Estimates for ideal, clean interfaces

{"formula": "hafnium nitride (100) [Fm-3m]/strontium telluride (100) [Fm-3m]", "xc": "ML-predicted r2SCAN+rVV10", "remark": "this method failed a lab check: work of separation", "ideal work of separation (W_sep) [J/m^2]": 0.69}
{"formula": "nickel subsulfide (10-11) [R32]/NaTmS2(10-14) [R-3m]", "xc": "ML-predicted r2SCAN+rVV10", "remark": "this method failed a lab check: work of separation", "ideal work of separation (W_sep) [J/m^2]": 1.23}
{"formula": "cadmium selenide (100) [F-43m]/zinc sulfide (100) [F-43m]", "xc": "ML-predicted r2SCAN+rVV10", "ideal work of separation (W_sep) [J/m^2]": 0.85}
{"formula": "Hf3Ge2(110) [P4/mbm]/Nb5Ge3(110) [I4/mcm]", "xc": "ML-predicted r2SCAN+rVV10", "ideal work of separation (W_sep) [J/m^2]": 4.01}
{"formula": "hafnium monosilicide (210) [Pnma]/zirconium carbide (100) [Fm-3m]", "xc": "ML-predicted r2SCAN+rVV10", "ideal work of separation (W_sep) [J/m^2]": 2.12}
{"formula": "InGaAs2(100) [P-4m2] [zincblende (110)]/cadmium silicon arsenide (101) [I-42d]", "xc": "ML-predicted r2SCAN+rVV10", "ideal work of separation (W_sep) [J/m^2]": 0.66}
{"formula": "V3S(110) [I-42m]/Ta4N5(001) [I4/m]", "xc": "ML-predicted r2SCAN+rVV10", "ideal work of separation (W_sep) [J/m^2]": 2.6}
{"formula": "P6/mmm NdGa2(10-11) on Pnma SrHfO3(001)", "xc": "ML-predicted r2SCAN+rVV10", "remark": "this method failed a lab check: work of separation", "ideal work of separation (W_sep) [J/m^2]": 1.66}